Formula  Space group  Theory  Mean sound speed [km/s]
orthorhombic Sc₃MoC₃  #63  ML-r2SCAN  4.86
hexagonal Y₂NbHf₃  #194  ML-r2SCAN  2.33
orthorhombic ordered Ba₀.₅Sr₀.₅PdGa₂  #38  ML-r2SCAN  2.08
tetragonal MoOTe  #129  ML-r2SCAN  2.45